Surrogate-model predictions

{"compound": "Pmmn Cu3Al(001) on Pm-3m BaSnO3(100)", "method": "surrogate r2SCAN+rVV10", "remark": "this method failed a lab check: work of separation", "work of separation [J/m²]": 2.07}
{"compound": "I4/mcm Ir3Si(001) on I-4 Cu2ZnSnS4(001)", "method": "surrogate r2SCAN+rVV10", "remark": "this method failed a lab check: work of separation", "work of separation [J/m²]": 2.1}
{"compound": "ScSi(111) deposited on MoB2(10-11)", "method": "surrogate r2SCAN+rVV10", "work of separation [J/m²]": 3.16}
{"compound": "Nb3S4(10-10) deposited on Si3Ge(112) [diamond structure (110)]", "method": "surrogate r2SCAN+rVV10", "remark": "this method failed a lab check: work of separation", "work of separation [J/m²]": 1.8}